A fitted model's guesses for possibly hypothetical materials (not calculations)

[ML-r2SCAN meta-GGA] orthorhombic Mn2NiAl (Fddd, No. 70): density of states at the Fermi energy = 0.511 per eV per atom
[ML-r2SCAN+rVV10] orthorhombic K2(NO3)(N3) (Amm2, No. 38): cohesive energy Ec = 3.94 eV atom⁻¹
[ML-r2SCAN meta-GGA] trigonal Cs2SO3 (P-3, No. 147): highest lattice vibrational frequency = 1028 cm⁻¹
[ML-r2SCAN meta-GGA] Li6SmYC6O18 (Ama2): vibrational free energy F_vib at T = 1000 K = -125 meV/atom
[ML-r2SCAN+rVV10] rhombohedral CaIn2P2 (R-3m, No. 166), 300 K: lattice thermal conductivity at a grain size of 100 nm = 4.08 W m⁻¹ K⁻¹
[ML-r2SCAN+rVV10] orthorhombic Th5Al9Bi9 (Immm, No. 71): imaginary part of the interband dielectric function at 1.25 eV = 40.7
[ML-r2SCAN meta-GGA] orthorhombic SrSn2Sb5 (Immm, No. 71): smallest eigenvalue of the unscreened plasma frequency tensor = 3.58 eV
[ML-r2SCAN meta-GGA] Ta8W (I4/mmm): elastic stiffness constant C13 = 166 GPa
[ML-r2SCAN with spin–orbit coupling] monoclinic Cs3O2 (C2/c, No. 15): spin splitting of the valence band = 0.00 meV
[ML-r2SCAN+rVV10] triclinic C6H6CoBrO3P (P-1, No. 2): elastic stiffness constant C13 = 10 GPa
[ML-r2SCAN+U] triclinic InMoSbO6 (P-1, No. 2): elastic stiffness constant C11 = 255 GPa
[ML-r2SCAN with HSE06's shift] a-Hf–Zn–O (31.7 at.% Hf, 2.4 at.% Zn and 65.9 at.% O) (remark: a learned potential made the glass; this method failed a lab check): n (λ = 633 nm) = 2.091
[ML-r2SCAN meta-GGA] Hf6PtSe2 (P-62m): elastic stiffness constant C44 = 84.2 GPa
[ML-r2SCAN shifted to the HSE06 gap] monoclinic BaGePdF6 (C2, No. 5): optical absorption edge at 10 μm⁻¹ (direct transitions only) = 4.76 eV
[ML-r2SCAN meta-GGA] tetragonal Ca2Rh4ZnSb3 (P-4m2, No. 115): reflectance at 450 nm = 49.0 %
[ML-r2SCAN+rVV10] CrTaS4 (C2/m): Poisson's ratio = 0.235